Machine-learning estimates for materials that may not exist (not simulated directly)

Formula; Space group; Case; Method; Remark; Result
ScB3N4; Cm; vacant nitrogen site (VN); ML-DD-RSH-CAM; further charges may be stable; (0/−) CTL above the VBM 4.17 eV
TlNpS2Mg; P2_1/m; -; ML-r2SCAN+rVV10; -; predicted band gap 0.48 eV